Rough figures, taken from calculations and perturbed at random

We ran approximate HSE06 on a complex of an interstitial H atom and Ti on the Al sublattice at nearest-neighbour separation in wurtzite AlN and found that its +2/0 level relative to the VBM is 2.24 eV.
We ran approximate HSE06 on chlorine in place of one carbon atom in 3C-SiC and found that its ε(+2/+1) referenced to the valence band edge is 1.63 eV.
We ran approximate HSE06 on Hf on Si's site next to a vacancy of N in β-Si3N4 and found that its transition level for -1/-2 relative to the VBM is 5.02 eV.
When Y in place of one Hf atom beside substitutional Ba on the Hf sublattice in m-HfO2 is calculated with approximate HSE06 (remark: Ba_Hf–Y_Hf(0) has rearranged away from the named sites; the host may rearrange around Ba_Hf–Y_Hf(0); Ba_Hf–Y_Hf(-1) has rearranged away from the named sites; the host may rearrange around Ba_Hf–Y_Hf(-1)), the 0/-1 level, VBM-referenced is 0.95 eV.
When the F_O substitutional defect next to one Al atom in place of a host Hf atom in Hf0.5Zr0.5O2 in hafnia's polar orthorhombic form, with Hf and Zr in alternate (001) planes is calculated with approximate HSE06, the 0/-1 level, VBM-referenced is 5.75 eV.
When the nearest-neighbour configuration of a single N vacancy and the C-on-N substitution in orthorhombic Si2N2O is calculated with approximate HSE06 (remark: C_N–v_N can rearrange into a lower defect), the transition level above valence band (+3/+2) is 0.31 eV.
When an aluminum atom occupying a titanium site in tetragonal SrTiO3 is calculated with approximate HSE06 (remark: sensitive to the host's soft mode; the perfect host can distort, which the reference lacks), the transition level for +1/-1 relative to the VBM is 0.41 eV.
We ran approximate HSE06 on a complex of Al substituting for Y and a single Ge atom replacing Y at nearest-neighbour separation in cubic Y2O3 (remark: some electrons of Al_Y–Ge_Y(-3) may be the host's own; some electrons of Al_Y–Ge_Y(-5) may be the host's own; Al_Y–Ge_Y(-5) may not be converged) and found that its -3/-5 level, VBM-referenced is 5.4 eV.
We ran approximate HSE06 on the Ge vacancy with the V_Ge defect as its nearest neighbour in diamond-cubic Ge in Fd-3m (remark: v_Ge–v_Ge(0) may not be converged) and found that its transition level for 0/-2 relative to the VBM is 1.04 eV.
We ran approximate HSE06 on N on O's site next to a vacancy of Cu in cuprite Cu2O and found that its 0/-1 thermodynamic level (from VBM) is 0.87 eV.
We ran approximate HSE06 on Al occupying one Si site immediately neighbouring a single Se atom replacing Si in diamond cubic Si in Fd-3m (remark: at or just beyond a band edge in HSE06) and found that its ε(0/-1) referenced to the valence band edge is 0.86 eV.
When the Mg_Al-V_O complex in corundum (Al2O3) is calculated with approximate HSE06 (remark: at or just beyond a band edge in HSE06), the transition level above valence band (-1/-3) is 8.23 eV.
When a complex of a C_Ga substitution and S at a N site in wurtzite GaN is calculated with approximate HSE06, the transition level above valence band (+2/+1) is 1.72 eV.
When Cu at a site normally held by Zn paired with H at an interstitial site at nearest-neighbour distance in wurtzite ZnO is calculated with approximate HSE06, the transition level above valence band (+1/0) is 1.63 eV.
We ran approximate HSE06 on substitutional Sc on the Zr site adjacent to the H interstitial in monoclinic ZrO2 in P21/c and found that its transition level above valence band (0/-2) is 4.08 eV.
We ran approximate HSE06 on N on the O sublattice paired with the Sr-on-La substitution at nearest-neighbour distance in rhombohedral LaAlO3 (remark: the host may rearrange around N_O–Sr_La(+1)) and found that its position of the +1/-1 level above the VBM is 1.59 eV.
When a complex of Ca replacing a Ga atom and Ge on the Ga site in β-Ga2O3 is calculated with approximate HSE06, the location of ε(+1/0) above the valence band edge is 0.7 eV.
When Al at a Ti site next to interstitial H in rutile (TiO2) is calculated with approximate HSE06 (remark: sensitive to the host's soft mode), the 0/-1 ionization level above the VBM is 3.4 eV.
We ran approximate HSE06 on F on O's site next to N on O's site in bixbyite Sc2O3 and found that its transition level above valence band (+1/0) is 1.73 eV.
When a B atom occupying a Mg site in rock-salt MgO is calculated with approximate HSE06 (remark: some electrons of B_Mg(-2) may be the host's own), the location of ε(-1/-2) above the valence band edge is 6.56 eV.